# Learned estimates of DFT results for real and hypothetical materials

We ran ML-DD-r2SCANH with spin-orbit coupling on SeTeZn2 (No. 190) and found that its predicted energy band gap is 1.90 eV.
We ran ML-HSE06 on CsCoC4O4 (I-4) and found that its predicted energy band gap is 5.14 eV.